# Properties predicted by machine learning for materials that may not exist (not first-principles results)

non-crystalline Y-Zn-O (cation ratio Y:Zn = 51:49) by ML-DFT-r2SCAN (remark: a learned potential made the glass) → static dielectric constant 16.4
non-crystalline Ge-Sr-Si-Hf-O (cation ratio Ge:Sr:Si:Hf = 56:34:5:5) by ML-DFT-r2SCAN (remark: a learned potential made the glass) → static dielectric constant 10.0